Machine-learning estimates, not calculations

{"formula": "zircon-type ZrSiO4", "case": "S_O–Sc_Zr complex", "xc": "surrogate HSE06", "remark": "shallow levels aren't counted", "trap level Et − Ev (+/-) [eV]": 2.05}
{"formula": "bixbyite Y2O3", "case": "As_O–Zn_Y complex", "xc": "ML-predicted HSE06", "remark": "shallow levels aren't counted", "trap level Et − Ev (4+/2+) [eV]": 1.4}